Compound, Symmetry, Method, Estimated band gap [eV]
KH2Cl3, P6222, ML-r2SCAN meta-GGA, 6.21
cobaltous fluoride (CoF2), Pbca, ML-r2SCAN+U, 3.91